Properties predicted by machine learning.

Calculations on triclinic F7HfXe (space group No. 2) with ML-r²SCAN+rVV10 yield an enthalpy of formation of -2.53 eV per atom.

With ML-r²SCAN, we obtain for rhombohedral O3Sn (space group No. 167) a bulk modulus B of 139 GPa.

With an ML model of an optimally tuned hybrid with r²SCAN's spin-orbit coupling, we obtain for orthorhombic As8AuBi7S24 (space group No. 47) a predicted E_gap of 0.89 eV.

With ML-r²SCAN, we obtain for hexagonal Nb2Si6Tc15W4 (space group No. 186) a predicted E_gap of 0.00 eV.

With ML-r²SCAN, we obtain for the orthorhombic HInSe2(010) surface (space group No. 29) an IP of 6.04 eV.

Calculations on orthorhombic C2Cr2Ge5Nb2 (space group No. 63) with ML-r²SCAN, quasi-harmonic to first order yield a r²SCAN orientation-averaged coefficient of linear thermal expansion at 300 K of 9.2 ppm/°C.

With ML-r²SCAN+rVV10, we obtain for cubic YbHg(100)/cubic Li2Te(110), fit 3 (remark: this method failed a lab check) a work of separation of 0.88 J m⁻².

Calculations on monoclinic F15FeHfSi2 (space group No. 4) with ML-HSE06 yield a high-frequency dielectric constant of 2.15.

With ML-r²SCAN+rVV10, we obtain for W(100) (Pm-3n)/monoclinic TaON(100) (remark: this method failed a lab check) a work of separation of 3.15 J m⁻².

With ML-HSE06+SOC, we obtain for GaAs/In0.0625Al0.9375As0.75P0.25 on a (110) InP substrate (remark: this method failed a lab check) an Ec(In0.0625Al0.9375As0.75P0.25) - Ec(GaAs) of 0.59 eV.

Calculations on rhombohedral F6MgMo (space group No. 148) with ML-r²SCAN+U (remark: without LO-TO splitting) yield an ω_max(Γ) of 641 cm⁻¹.

Calculations on the (11-21) surface of Ni4B9N9Br8 (space group P3m1) (from the bulk band edges) with ML-HSE06 yield an IP of 6.50 eV.

Calculations on a substitutional aluminum impurity at the boron site in monoclinic B2Bi4Mo2O15 (space group No. 6) with ML-HSE06 (remark: further charges may be stable) yield a donor level (+1/0) above Ev of 0.50 eV.

Calculations on the dilute limit of Ge doping in cubic Zr (space group No. 229) with ML-r²SCAN yield a solution energy relative to the elemental solute of -1.13 eV.

With ML-r²SCAN with HSE06 band edges, we obtain for YPb2 on GaN(10-10) (remark: this method failed a lab check) an electron injection barrier of 0.77 eV.

Calculations on Nb4Mo10P7S14 (space group P321) with ML-r²SCAN+rVV10 yield a modulus of rigidity of 37.6 GPa.